Rough figures, taken from calculations and perturbed at random

approximate HSE06 hybrid DFT gives a complex of a scandium-on-hafnium substitution and a strontium-on-hafnium substitution in monoclinic hafnium dioxide (P2₁/c) (remark: the host may rearrange around Sc_Hf–Sr_Hf(0); the host may rearrange around Sr_Hf(+1)) a pair binding energy for Sc_{Hf}⁻¹ + Sr_{Hf}⁺¹ → (Sc_{Hf}–Sr_{Hf})⁰ (positive = bound) of 0.86 eV.